{"formula": "In₀.₀₆₂₅Al₀.₃₁₂₅Ga₀.₆₂₅Sb–GaSb heterointerface, pseudomorphic on GaSb(001)", "xc": "ML-HSE06+SOC", "remark": "this method failed a lab check", "electron barrier from the first layer into the second [eV]": -0.25}
{"formula": "Mg₂MnO₃", "sg": "P-3m1", "xc": "ML-r2SCAN+U", "hole mass [m_e]": 5.1}
{"formula": "Sr₇H₁₂At₂", "sg": "R3c", "xc": "ML-r2SCAN", "shear modulus [GPa]": 23.1}
{"formula": "Sc₃Ru/a-HfO₂ interface", "xc": "ML-r2SCAN", "remark": "a learned potential made the glass", "unrelaxed work of separation [J/m²]": 3.73}
{"formula": "cubic BaZrO₃(110) on top of half-Heusler TaRuSb(110)", "xc": "ML-r2SCAN+rVV10 with HSE06 band edges", "valence offset (film less substrate) [eV]": -3.62}
{"formula": "PdCu₂Ag", "sg": "P4/mmm", "xc": "ML-r2SCAN", "plasma frequency [eV]": 6.96}
{"formula": "trigonal CaSb₂O₆(11-20) on top of orthorhombic Ag₃PS₄(100)", "xc": "ML-r2SCAN+rVV10 with HSE06 band edges", "valence offset (film less substrate) [eV]": -2.47}
{"formula": "AgMgGaSe₃", "sg": "Cm", "case": "(010) facet", "xc": "ML-r2SCAN", "surface energy [J/m²]": 0.38}